Fe(SeO3)Cl in P21/m; ML-HSE; static εr 10.7
Ag15Au2Ir15S32 in C2/m; ML-r²SCAN; predicted energy gap 0.47 eV
Al₄BaO₇ in Pmn2₁, no. 31, Oᵢ; ML-HSE (remark: further charges may be stable); (+1/0) charge transition level above the VBM 0.95 eV
monoclinic BiVO₄ (010)/Bi₂Te₂Se (0001) stack; ML-r2SCAN+rVV10 (remark: this method failed a lab check); work of separation 0.30 J m⁻²